According to ML-r²SCAN+rVV10, Sr5CaS6 (space group C2/m) (at 300 K) has an isotopically pure lattice thermal conductivity of 8.6 W/(m K).
At the ML-r2SCAN level, monoclinic Cs3CdTe3 (cesium cadmium telluride) (space group No. 12) shows a mean lattice thermal conductivity with one isotope of each element at 300 K by the Boltzmann equation in r2SCAN of 0.33 W/(m K).
According to ML-r²SCAN+rVV10, triclinic MgZnCdHgSe4 (space group No. 2) has a mean lattice thermal conductivity with one isotope of each element at 300 K by the Boltzmann equation in r2SCAN of 1.21 W/(m K).
At the ML-r2SCAN level, rhombohedral Sc6TeO12 (space group No. 148) (temperature: 300) shows a mean lattice thermal conductivity with one isotope of each element at 300 K by the Boltzmann equation in r2SCAN of 7.5 W/(m K).